Crystal & Space group & System & Method & Remark & Result \\
\hline
Cd$_{2}$Cs$_{2}$PbTe$_{4}$ & C2/m, monoclinic & Vac$_{\mathrm{Cs}}^{0}$, μ_Cs at the Cs-rich limit & ML-r2SCAN+rVV10 & - & formation energy 3.36 eV \\
In0.125Al0.625Ga0.25N/ZnO on Cd0.1875Zn0.8125O(10−10) & - & - & ML-HSE06+SOC & this method failed a lab check & hole barrier from the first layer into the second -0.22 eV \\
ekanite (Ca$_{2}$O$_{20}$Si$_{8}$Th) & - & Nb$_{\mathrm{Th}}$ & ML-HSE06 & further charges may be stable & transition level above valence band (+1/0) 2.86 eV \\
cubic NdHg (100)/orthorhombic Sr$_{2}$PdO$_{3}$ (001) stack & - & - & ML-r2SCAN+rVV10 with HSE06 band edges & this method failed a lab check; 4f levels left out & electron barrier 0.42 eV \\
Gd$_{3}$O$_{6}$Rb & P$\bar{1}$, triclinic & - & ML-r2SCAN+U & - & bulk modulus 90 GPa \\
CuZn (110) coating on SrF$_{2}$ (111) & - & - & ML-r2SCAN+rVV10 with HSE06 band edges & - & electron barrier 3.59 eV \\
Ba2SrPoO6 & R-3 & - & ML-r2SCAN & - & formation energy -2.32 eV/atom \\
ZnS (110) with a LaRh$_{3}$ overlayer & - & - & ML-r2SCAN with HSE06 band edges & this method failed a lab check & electron barrier 1.11 eV \\
NbAs & I41md & (001) surface & an ML model of the study of adsorption in HSE06 (starting from r2SCAN's structures) & - & adsorption energy of S by HSE06 -3.42 eV \\
SrSi on GaAs(001) & - & - & ML-r2SCAN & - & interface energy -0.66 J/m² \\
amorphous Y$_{0.38}$B$_{0.27}$Ba$_{0.21}$Si$_{0.14}$O$_{1.465}$ & - & - & ML-r2SCAN & a learned potential made the glass & static dielectric constant 12.0 \\
FFeO$_{4}$W & P4/nmm, tetragonal & - & ML-HSE06 & - & electronic permittivity 3.90 \\